Approximate values: calculated results with some random noise added.

If you need the binding energy for neutral defects (positive if bound) for the B-vacancy pair (B$_{Si}$–V$_{C}$) in 3C-silicon carbide (F-43m, cubic), approximate hybrid DFT (HSE06) gives 3.6 eV.
Next is F on O's site next to Y on La's site in hexagonal La2O3 (P-3m1) (remark: a level of F_O(0) may be missing), where approximate hybrid DFT (HSE06) puts the binding energy for neutral defects (positive if bound) at -0.09 eV.
Question: For Li on Ga's site next to Sn on Ga's site in wurtzite GaN (P63mc), what is the binding energy for neutral defects (positive if bound) in approximate hybrid DFT (HSE06)? Answer: 3.0 eV.
System: the Cl-vacancy pair (Cl$_{O}$–V$_{Zr}$) in m-zirconia (remark: Cl_O–v_Zr(0) can rearrange into a lower defect; the host may rearrange around Cl_O–v_Zr(0); Cl_O–v_Zr can rearrange into a lower defect; the host may rearrange around v_Zr(0); v_Zr can rearrange into a lower defect); functional: approximate hybrid DFT (HSE06); binding energy for neutral defects (positive if bound): 5.1 eV.
According to approximate hybrid DFT (HSE06), the binding energy for neutral defects (positive if bound) for the Y-F pair (Y$_{Hf}$–F$_{i}$) in monoclinic hafnium oxide (remark: Y_Hf–F_i(0) can rearrange into a lower defect; the host may rearrange around Y_Hf–F_i(0); Y_Hf–F_i can rearrange into a lower defect; the host may rearrange around F_i(0); F_i can rearrange into a lower defect) equals 0.73 eV.
For B on Ge's site next to S on Ge's site in diamond-cubic Ge (Fd-3m), the approximate hybrid DFT (HSE06) binding energy for neutral defects (positive if bound) is 0.68 eV.
For the binding energy for neutral defects (positive if bound) of S on O's site next to Si on Hf's site in monoclinic HfO2 (P21/c) (remark: a level of S_O–Si_Hf may be missing), approximate hybrid DFT (HSE06) yields 1.59 eV.
Modelling the Ga-Ga pair (Ga$_{Al}$–Ga$_{Al}$) in theta-alumina with approximate hybrid DFT (HSE06), one finds that the binding energy for neutral defects (positive if bound) is about -0.07 eV.
